Machine-learning estimates, not calculations

* silicon (Si), interstitial Cr diffusion, q=+3: ML-estimated HSE06 migration barrier 1.31 eV
* α-aluminum oxide in R-3c, rhombohedral, Vac(O)-K(i) complex: estimated HSE06 pairing energy ((Vac(O)–K(i))⁻ from Vac(O)⁰ + K(i)⁻, isolated defects minus complex) 2.62 eV
* In2O3 in Ia-3, Ti migration by the interstitial mechanism, bixbyite, charge +2: ML-predicted HSE06 migration barrier 1.66 eV
* diamond-cubic carbon, vacancy-assisted diffusion of substitutional O on C sites, q=0: estimated HSE06 migration barrier 6.22 eV
* ordered crystalline IGZO, interstitial Ti diffusion, q=+2: ML-r²SCAN migration barrier 1.11 eV
* monoclinic zirconium dioxide, C(O)-Mn(i) complex: estimated HSE06 pairing energy ((C(O)–Mn(i))⁵⁺ from C(O)³⁺ + Mn(i)²⁺, isolated defects minus complex) 0.14 eV
* aluminum nitride (AlN), Vac(Al)-Ni(i) complex: ML-predicted HSE06 (remark: shallow levels aren't counted) E(0/-) - E_VBM 2.02 eV
* gallium arsenide (GaAs), P(Ga)-H(i) complex: ML-estimated HSE06 (remark: shallow levels aren't counted) E_CBM - E(+/-) 0.09 eV
* gallium phosphide (GaP), Nb(Ga)-Vac(P) complex: ML-predicted HSE06 pairing energy ((Nb(Ga)–Vac(P))³⁺ from Nb(Ga)²⁺ + Vac(P)⁺, isolated defects minus complex) -0.09 eV
* 4H-silicon carbide, Ba(Si)-H(Si) complex: estimated HSE06 pairing energy ((Ba(Si)–H(Si))²⁻ from Ba(Si)⁻ + H(Si)⁻, isolated defects minus complex) 2.29 eV
* baddeleyite-type hafnia, Al(Hf)-Cu(Hf) complex: ML-estimated HSE06 pairing energy (Fermi energy at the conduction band edge, isolated defects minus complex) -0.08 eV
* zinc-blende SiGe in F-43m, P on Si's site next to Pt on Si's site, an ordered alloy: estimated HSE06 pairing energy ((P(Si)–Pt(Si))⁰ from P(Si)⁺ + Pt(Si)⁻, isolated defects minus complex) 0.37 eV
* zircon-type ZrSiO4, interstitial Br diffusion, q=+3: estimated r²SCAN migration barrier 0.92 eV
* Ge in Fd-3m, Si migration by the vacancy mechanism, diamond-cubic, on Ge's site, paired with a vacancy of Ge, charge -2: estimated HSE06 migration barrier 1.27 eV
* aluminum arsenide (AlAs), O(As)-Zn(Al) complex: surrogate HSE06 pairing energy (Fermi energy at the conduction band edge, isolated defects minus complex) -0.07 eV
* rutile SnO2 in P42/mnm, Ca on Sn's site next to Na on Sn's site: estimated HSE06 (remark: shallow levels aren't counted) E(0/-) - E_VBM 0.91 eV
* HfZrO4 in Pc, Ga on Zr's site next to Li on Hf's site, an ordered alloy: ML-predicted HSE06 pairing energy (neutral pair from neutral constituents, isolated defects minus complex) 1.13 eV
* zinc-blende ZnS in F-43m, cubic, F(S)-Li(Zn) complex: estimated HSE06 pairing energy (neutral pair from neutral constituents, isolated defects minus complex) 4.09 eV
* hexagonal lanthana, F(O)-Ti(La) complex: ML-predicted HSE06 (remark: shallow levels aren't counted) E(2+/+) - E_VBM 3.78 eV
* gallium nitride (GaN), O(N)-Be(i) complex: ML-predicted HSE06 pairing energy ((O(N)–Be(i))⁺ from O(N)⁺ + Be(i)²⁺ + 2 e⁻, isolated defects minus complex) 0.04 eV
* cuprite copper(I) oxide, interstitial Mn diffusion, q=+3: ML-predicted r²SCAN migration barrier 0.49 eV
* α-quartz SiO2 in P3221, Sr on Si's site next to a vacancy of Si: surrogate HSE06 pairing energy ((Sr(Si)–Vac(Si))³⁻ from Sr(Si)²⁻ + Vac(Si)⁻, isolated defects minus complex) 2.51 eV
* Sc2O3 in Ia-3, Fe migration by the interstitial mechanism, bixbyite, charge +2: ML-r²SCAN migration barrier 1.31 eV
* zinc oxide (ZnO), interstitial In diffusion, q=+3: ML-estimated r²SCAN migration barrier 1.07 eV
* 2H-tungsten disulfide, Ag(W)-Nb(W) complex: surrogate HSE06 pairing energy (neutral pair from neutral constituents, isolated defects minus complex) 0.31 eV
* CuAu-I ordered InGaAs2, Na(Ga)-S(As) complex, ordered alloy: surrogate HSE06 pairing energy ((Na(Ga)–S(As))⁻ from Na(Ga)²⁻ + S(As)⁺, isolated defects minus complex) 1.17 eV
* indium phosphide (InP), B(In)-Vac(P) complex: surrogate HSE06 (remark: shallow levels aren't counted) E_CBM - E(0/-) 0.05 eV
* cubic Y2O3 in Ia-3, C on Y's site next to interstitial C: ML-HSE06 (remark: shallow levels aren't counted) E(5+/3+) - E_VBM 1.6 eV
* monoclinic gallium(III) oxide, Be(Ga)-Cu(i) complex: ML-HSE06 (remark: shallow levels aren't counted) E_CBM - E(+/0) 1.64 eV